Machine-learning estimates, not calculations

Formula; Functional; Ideal work of separation [J/m²]
film of tetragonal molybdenum dioxide (100) on TaNi₂ (001); surrogate r2SCAN+rVV10; 2.2
film of platinum manganese (101) on TiGa₃ (101); surrogate r2SCAN+rVV10; 3.3